Properties predicted by machine learning for known or invented materials (not calculations):

When La₂Mg₃ (#63) is calculated with ML-r2SCAN, the formation energy is -0.1 eV per atom.